The numbers that follow are not calculations or measurements: all are machine-learned estimates of what the specified method would give. Some random noise has been added.

For Al on Si's site next to Sb on N's site in beta-Si3N4 (P63/m), we find the surrogate hybrid DFT (HSE06) binding energy (positive if they attract) (between neutral defects) to be 1.8 eV.
Modelling substitutional Se at the interface between Mo₃Si and Ge (111) (remark: an idealized interface) with surrogate DFT (r2SCAN), one finds that the interfacial segregation energy is -2.98 eV.
In this work, the binding energy (positive if they attract) (between neutral defects) for Mn incorporated on the Ti sublattice next to Au incorporated on the Ti sublattice in anatase (titanium dioxide) at the surrogate hybrid DFT (HSE06) level is 0.5 eV.
[surrogate hybrid DFT (HSE06)] The binding energy (positive if they attract) (between neutral defects) for a pair made of manganese in an interstitial position and sulfur in an interstitial position in Al1 N1 is 2.9 eV.
Density functional theory with surrogate hybrid DFT (HSE06) puts the pairing energy (neutral defects, > 0 is attractive) for the Sc–Mg complex (ScSi–MgSi) in Si-I at 2.4 eV.
Note that the surrogate hybrid DFT (HSE06) sequential binding energy (energy with which the preformed neutral cluster holds one further neutral interstitial) for the NV cluster in Si (silicon) after capturing a single Nb interstitial is 3.2 eV.
According to surrogate DFT (r2SCAN), the interfacial dopant segregation energy for Mg occupying one Si site at the junction of LaGa₂ and Si (001) (remark: an idealized interface) equals -3.39 eV.
The value we adopt for the surrogate hybrid DFT (HSE06) Eb (positive = bound) for neutral defects of substitutional Ti on the Sc site complexed with substitutional Si on the Sc site (Ti_Sc–Si_Sc) in cubic scandium(III) oxide (Ia-3, No. 206) is 0.4 eV.
Next is the O-Sb pair (O_Ge–Sb_Si) in zinc-blende SiGe (an ordered alloy), where surrogate hybrid DFT (HSE06) puts the binding energy (positive if they attract) (between neutral defects) at about 1.4 eV.
For the sulfur-carbon pair (S_{Se}–C_{i}) in 2H-WSe2, the binding energy (positive if they attract) (between neutral defects) at the surrogate hybrid DFT (HSE06) level of theory is 0.45 eV.
The surrogate DFT (r2SCAN) result for the film-substrate work of separation (including relaxation, with the impurity remaining on the surface where it is more stable) of an interface holding 7.8 atoms of H per square nanometre between Sr (111) and Al-terminated V₂AlC (0001) (remark: not checked against measurements) is about 0.8 J/m².
